Surrogate-model predictions

surrogate r2SCAN+rVV10 predicts that P4/nmm SrHCl(001) on Fm-3m SrTe(100) has a work of separation of 0.24 J m-2.
surrogate r2SCAN+rVV10 predicts that K(110) in contact with TiSi-ended Mn5Si3-structured Ti5Si3(0001) (remark: this method has passed no lab check, and failed one on pairs that react) has a work of separation of 0.97 J m-2.
surrogate r2SCAN+rVV10 predicts that Ta2N(10-10)/Co2Si(100) has a work of separation of 5.35 J m-2.
surrogate r2SCAN+rVV10 predicts that P42/nmc HfO2(001) on Cmc21 Y3GaO6(110) has a work of separation of 1.54 J m-2.
surrogate r2SCAN+rVV10 predicts that F-43m YNiSb(110) on F-43m ThNiSn(110) has a work of separation of 3.2 J m-2.
surrogate r2SCAN+rVV10 gives CdP2(100)/Cu3VS4(110) a work of separation of 0.88 J m-2.
surrogate r2SCAN+rVV10 gives Fm-3m Pd(100) on Fd-3m NdPt2(100) a work of separation of 3.76 J m-2.
surrogate r2SCAN+rVV10 predicts that InGaAs2(100) [zincblende (110)]/CdCN2(01-12) has a work of separation of 0.46 J m-2.
surrogate r2SCAN+rVV10 predicts that AuSn4(010)/NbB(010) has a work of separation of 3.19 J m-2.
surrogate r2SCAN+rVV10 predicts that RbErO2(10-14)/Sr2B2O5(001) has a work of separation of 1.04 J m-2.
surrogate r2SCAN+rVV10 gives P63/mmc V2GaC(0001) on Pm-3n V3Si(100) a work of separation of 4.91 J m-2.
surrogate r2SCAN+rVV10 predicts that PtCoO2(0001)/Sr2Ge(010) (remark: this method failed a lab check: work of separation) has a work of separation of 3.82 J m-2.
surrogate r2SCAN+rVV10 predicts that PtSn2(111)/Sb2Te2Se(0001) (remark: this method failed a lab check: work of separation) has a work of separation of 0.37 J m-2.
surrogate r2SCAN+rVV10 gives Si2N2O(110)/SiO2(110) [I-42d] a work of separation of 4.12 J m-2.
surrogate r2SCAN+rVV10 predicts that Fd-3m LaMg2(100) on P4/nmm CaHBr(001) (remark: this method failed a lab check: work of separation) has a work of separation of 0.28 J m-2.
surrogate r2SCAN+rVV10 gives Zr(10-10)/Cr2O3(01-12) (remark: this method failed a lab check: work of separation) a work of separation of 4.06 J m-2.
surrogate r2SCAN+rVV10 gives ZrRh3(100)/YScO3(001) (remark: this method failed a lab check: work of separation) a work of separation of 1.95 J m-2.
surrogate r2SCAN+rVV10 predicts that Ru7B3(10-10)/Fe(110) has a work of separation of 4.74 J m-2.
surrogate r2SCAN+rVV10 predicts that RhTe(10-10)/MgAl2O4(110) (remark: this method failed a lab check: work of separation) has a work of separation of 0.67 J m-2.
surrogate r2SCAN+rVV10 predicts that Ir(111)/V2AlC(0001) has a work of separation of 6.61 J m-2.
surrogate r2SCAN+rVV10 gives Fm-3m VH2(111) on R-3m NaYS2(0001) (remark: this method failed a lab check: work of separation) a work of separation of 0.3 J m-2.
surrogate r2SCAN+rVV10 predicts that CoSi2(110)/NdRhO3(100) (remark: this method failed a lab check: work of separation) has a work of separation of 3.14 J m-2.
surrogate r2SCAN+rVV10 predicts that Sr2Nb5O9(001)/IrAs3(100) (remark: this method failed a lab check: work of separation) has a work of separation of 1.5 J m-2.
surrogate r2SCAN+rVV10 predicts that ZrRh3(111)/FeP2(010) (remark: this method failed a lab check: work of separation) has a work of separation of 4.54 J m-2.
surrogate r2SCAN+rVV10 predicts that Rh(100)/V2C(110) has a work of separation of 5.99 J m-2.
surrogate r2SCAN+rVV10 predicts that P63/mmc CuScO2(10-10) on R-3m SrCN2(01-12) has a work of separation of 0.66 J m-2.
surrogate r2SCAN+rVV10 gives Fm-3m Cu(110) on P6/mmm ThNi2(10-11) a work of separation of 3.04 J m-2.
surrogate r2SCAN+rVV10 predicts that P-3m1 Er2O2Se(01-11) on C2/c Bi2Ti4O11(100) has a work of separation of 0.52 J m-2.
surrogate r2SCAN+rVV10 predicts that I4/mcm Ta2Ni(110) on P-6m2 WC(10-10) has a work of separation of 5.88 J m-2.
surrogate r2SCAN+rVV10 predicts that GaSe(0001) [P6_3/mmc]/TeO3(0001) has a work of separation of 0.61 J m-2.
surrogate r2SCAN+rVV10 predicts that Cs(111)/V2GaC(0001) has a work of separation of 0.83 J m-2.
surrogate r2SCAN+rVV10 gives Cu(111)/Co2MnSi(110) a work of separation of 3.46 J m-2.